Learned estimates of DFT results for materials that may not exist

ML-r2SCAN+rVV10 gives the Tl(0001)/ML PdS2 junction a work per unit area to rigidly separate the interface of 0.5 J m⁻².
an ML model of a dielectric-dependent hybrid with spin–orbit coupling gives the SrSn0.25Ti0.75O3–BiGaO3 heterointerface, (001) orientation, at the in-plane lattice constant of SrTiO3 (remark: this method failed a lab check) a conduction band offset (BiGaO3 relative to SrSn0.25Ti0.75O3) of 0.4 eV.
ML-r2SCAN gives K2Ge4O7 [P-3m1] an effective hole mass of 2.4 mₑ.
ML-HSE06 with spin–orbit coupling predicts that the In0.9375Al0.0625As0.25P0.75–Si0.125Ge0.875 heterointerface, (110) orientation, at the in-plane lattice constant of Ge (remark: this method failed a lab check) has a conduction band offset (Si0.125Ge0.875 relative to In0.9375Al0.0625As0.25P0.75) of 0.1 eV.
ML-r2SCAN+rVV10 gives Rb2BeSiTe2Se2(101) surface [Cc] a surface formation energy of 0.3 J m⁻².
ML-r2SCAN predicts that the ZrGe2–InP(001) interface has an interface energy of -0.1 J m⁻².
ML-r2SCAN gives infinite-layer BaCuO2(112) surface an E_vac − E_VBM of 4.0 eV.
ML-r2SCAN gives a neutral O vacancy in Sc6AsO12 [R-3] (O-rich) a formation energy E_f of -0.5 eV.
ML-r2SCAN+D3 gives non-crystalline Ge–Se–S (13 at.% Ge, 22 at.% Se and 65 at.% S) (remark: a learned potential made the glass) a ΔEf of 0.0 eV per atom.
ML-r2SCAN+rVV10 predicts that HfSb2(310) surface [I4/mcm] has a vacuum work function of 4.6 eV.
ML-r2SCAN, quasi-harmonic to first order gives ZnPt2P [Cmcm] an αV/3 at 300 K (r2SCAN) of 13 ppm/K.
ML-r2SCAN gives amorphous Al69Sc31 oxide (remark: a learned potential made the glass) a predicted electronic gap counting tail states of 4.2 eV.
ML-HSE06 predicts that the N vacancy in C8H22I4N2Pb [P21/c] (remark: further charges may be stable) has a (+/0) level relative to the valence band maximum of 0.9 eV.
ML-r2SCAN gives LaAgSe2 [P212121] (300 K) an isotopically pure κph of 0.7 W m⁻¹ K⁻¹.
ML-r2SCAN+D3 gives amorphous Si25Sb34Se41 (remark: a learned potential made the glass) a predicted Eg excluding tail states of 1.4 eV.
ML-r2SCAN gives LaZr3Ni21Pd7O48 [P-6m2] a plasma frequency ωp of 1.0 eV.
ML-r2SCAN+rVV10 predicts that a HfC(100)/LaCuOS(001) stack (remark: this method failed a lab check) has a work of separation of 1.6 J m⁻².
ML-r2SCAN predicts that Ba4V2As3N3(12-31) surface [P32] has an E_vac − E_VBM of 2.9 eV.
ML-r2SCAN with HSE06 band edges predicts that Au2Ga on InGaAs2(001) (remark: this method failed a lab check) has an n-type barrier height of 0.1 eV.
ML-HSE06 predicts that BiGe2O4(AsO4) [P1] has a predicted band-gap energy of 4.7 eV.
ML-r2SCAN+rVV10 predicts that Ni(001) on Ta2C(01−12) (anti-CdI2 structure) (remark: this method failed a lab check) has a work of separation of 4.4 J m⁻².
ML-HSE06, on the structure from r2SCAN gives Gd5La3O12 [P-4] an ε∞ of 3.9.
ML-r2SCAN+rVV10 predicts that ordered Hg0.2Zn0.8S(11-20) surface [R3m] has an E_vac − E_VBM of 6.1 eV.
ML-r2SCAN+U predicts that B2H6C4N3O3 [P1] has a ΔHf of -0.8 eV per atom.